Values estimated by a neural network for real and hypothetical materials.

Calculations on Co interstitial migration in CaAuCo (#62) (path: the easiest) with ML-r²SCAN on a learned potential's paths yield a diffusion energy barrier of 0.64 eV. With ML-HSE06 hybrid DFT, we obtain for Ba3CoO4 (I4/mcm) an estimated band-gap energy of 3.21 eV. Calculations on GeSn$_{2}$S$_{6}$ (#15) with ML-HSE06 hybrid DFT yield an ion-clamped dielectric constant of 5.26. With ML-r²SCAN+rVV10, we obtain for CdUO$_{4}$(010) with a cubic C(100) overlayer (remark: this method failed a lab check) an interfacial work of separation of 2.40 J/m2. Calculations on a-Mg$_{24.8}$Si$_{12.2}$Y$_{9.8}$O$_{31.9}$N$_{21.3}$ with an ML model of a learned potential yield a density of 3.54 g/cm^3. With ML-r²SCAN+rVV10, we obtain for NbC(100) with a PtGe(001) overlayer (remark: this method failed a lab check) an interfacial work of separation of 1.64 J/m2. Calculations on amorphous Ga-Ge alloy (21 at.% Ge, balance Ga) with an ML model of a learned potential yield a density of 4.77 g/cm^3. With ML-r²SCAN+rVV10 and PBEsol+U, we obtain for MgMnGa$_{4}$Se$_{8}$ (#5) a static dielectric constant ε$_{0}$ of 9.6. With ML-HSE06 hybrid DFT, we obtain for Fr$_{2}$SnI$_{6}$ (110) (#225) (from the bulk band edges) an E$_{vac}$ − E$_{VBM}$ of 6.53 eV. With ML-r²SCAN+rVV10, we obtain for Zr$_{4}$ScS$_{2}$I$_{6}$ (0001) (#190) a work function φ of 3.60 eV. With ML-HSE06 hybrid DFT, we obtain for amorphous aluminum lanthanum silicon oxide (Al$_{0.59}$La$_{0.23}$Si$_{0.18}$O$_{1.59}$) (remark: a learned potential made the glass) an estimated electronic band gap taking tail states into account of 5.46 eV. Calculations on I4/mmm Rb2HgO2(001) on I4/mmm Sr2TiO4(001) with ML-r²SCAN+rVV10 (remark: this method failed a lab check) yield an interfacial work of separation of 0.51 J/m2.